| Formula | Space group | Method | ρ_0 × λ [×10⁻¹⁶ Ω m²] |
|---|---|---|---|
| Cs6Li2Zr4PdF21 | R3m | ML-r2SCAN meta-GGA | 321 |